{"compound": "Ag₂IrO₃", "space_group": "Pmn2₁", "method": "ML-DFT (r2SCAN)", "magnetization [T]": 0.007}